Values estimated by a neural network for materials that may not exist

ML-r2SCAN+rVV10 predicts that amorphous As36Se47P17 (remark: a learned potential made the glass) has a density of 4.15 g/cm³.
ML-r²SCAN gives amorphous Ge40Lu12Sb48 (remark: a learned potential made the glass) a static dielectric constant of 28.3.